Rough figures, taken from calculations and perturbed at random.

If approximate r2SCAN meta-GGA is used for Si migration by the interstitial mechanism in Al2O3 (R-3c, corundum, charge +4) (remark: r2SCAN's barrier changed by +0.51 eV from the smaller supercell to the larger, so it may not be converged in the cell's size), the resulting ΔE_m for 3D migration is about 2.8 eV.
Estimated migration barrier E_m in the [0 0 1] direction for Fe_i diffusion in HfSiO4 (hafnium silicate) (I41/amd, No. 141, zircon-type, neutral charge state, unpaired electrons: 2) (approximate HSE06 hybrid DFT): about 0.60 eV.
Modelling Sn_i diffusion in C (carbon) (Fd-3m, No. 227, diamond-cubic, 2+ charge state) (remark: r2SCAN's barrier changed by -0.55 eV from the smaller supercell to the larger, so it may not be converged in the cell's size; In r2SCAN a form with the displaced host atom further from the guest, or the host further rearranged, lies up to 0.5 eV below the lowest compact form) with approximate HSE06 hybrid DFT, one finds that the ΔE_m for 3D migration is about 4.05 eV.
For reference, the approximate r2SCAN meta-GGA energy barrier for migration within the (0 0 1) plane for S migration by the vacancy mechanism in AlN (P63mc, wurtzite, on N's site, paired with a vacancy of N, charge +2) (remark: The guest and the vacancy have formal charges of one sign, so they may repel, and be kept together only by the definition) is 4.81 eV.
